Approximate values: calculated results with some random noise added.

In the approximate r2SCAN description of vacancy-assisted diffusion of substitutional N on As sites in zinc blende gallium monoarsenide (F-43m, q = -1) (remark: The lowest form's or the saddle's largest moves, in the smaller cell and then in HSE06, add up to over 0.8 Å, so HSE06's value is less sure), the migration barrier (in all three dimensions) is 2.2 eV.
The entry for a Ca-for-In substitution in bixbyite diindium trioxide (Ia-3) (remark: the host may rearrange around Ca_In(+1)) records the approximate HSE06 transition level below conduction band (+1/0) as about 2.24 eV.
Note on a complex of C at an interstitial site and C at an interstitial site in elemental silicon-I: binding energy (positive if they attract) (between neutral defects) with approximate HSE06 is about 2.56 eV.
For a system consisting of migration of the Cr interstitial in wurtzite aluminium nitride (P63mc, q = +3, unpaired electrons: 3), the approximate HSE06 migration barrier (within the (0 0 1) plane) is 2.0 eV.
Approximate r2SCAN puts the shift of the band offsets (Al0.25Ga0.75As less GaAs) for Sc replacing Al or Ga at the interface of Al0.25Ga0.75As grown on GaAs(001) (sheet concentration of 0.78×10¹⁴ atoms/cm²) at about -0.02 eV.
Within the approximate r2SCAN+rVV10 with HSE06 band edges approximation, the valence offset (film less substrate) for the rhombohedral RbLaSe2(10-14)/hexagonal BeO(11-20) heterojunction takes the value 2.84 eV.
The approximate dielectric-dependent hybrid + SOC result for the hole barrier from the first layer into the second of Na0.5Ag0.5Ta0.5Nb0.5O3/LaAlO3 on Na0.5Ag0.5Ta0.5Nb0.5O3(001) is about 0.7 eV.
The value we adopt for the approximate HSE06 + SOC hole barrier from the first layer into the second of the InAs1−xSbx (x = 0.875)–InxAl1−xSb (x = 0.8125) heterointerface (substrate: In0.8125Al0.1875Sb(001)) (remark: a layer has next to no gap) is about 0.2 eV.
Based on approximate r2SCAN, the segregation energy (from the interior of GaAs) for Be replacing Ga or In at the interface of In0.5Ga0.5P grown on GaAs(001) (sheet concentration of 1.56×10¹⁴ atoms/cm²) is estimated at about 0.00 eV.
In the approximate HSE06 description of a complex of a C-for-O substitution and an Y-for-Hf substitution in ferroelectric orthorhombic hafnium(IV) oxide (remark: the host may rearrange around C_O–Y_Hf(+3)), the transition level above valence band (+3/+1) is about 2.89 eV.
Evaluating the hole barrier from the lower sheet into the upper for a MoTe2/PtO2 heterobilayer (remark: this method failed a lab check: barrier for holes) with approximate r2SCAN+rVV10 with HSE06 band edges gives about -2.9 eV.
For a complex of a Sc-for-Zr substitution and a Sc-for-Zr substitution in monoclinic zirconium(IV) oxide (P21/c) (remark: the host may rearrange around Sc_Zr(+1)), approximate HSE06 gives the binding energy (positive if they attract) (Fermi level at the host's own trapped hole's level) as 1.08 eV.
Modelling S replacing Ge or Si at the interface between Si0.5Ge0.5 and the Si(001) substrate (sheet concentration of 1.69×10¹⁴ atoms/cm²) (remark: the alloy is an ordered stand-in) with approximate HSE06, one finds that the energy relative to the main interface site (in place of Ge, in the interior of Si0.5Ge0.5) is 0.02 eV.
Note on Ge in W at 400 K: segregation energy at the deepest site with approximate r2SCAN is -1.76 eV.
With approximate HSE06, the transition level above valence band (+3/+2) for a complex of a N-for-C substitution and a S-for-C substitution in 4H-carborundum is about 2.25 eV.
